Output of a DFT surrogate for known or invented materials (not simulated directly).

compound & functional & remark & ideal work of separation (W_sep) [J m-2] \\
\hline
P6_3/mmc V2AlC (0001) deposited on Fm-3m Cs2SnCl6 (110) & ML-r2SCAN+rVV10 & this method failed a lab check & 1.8 \\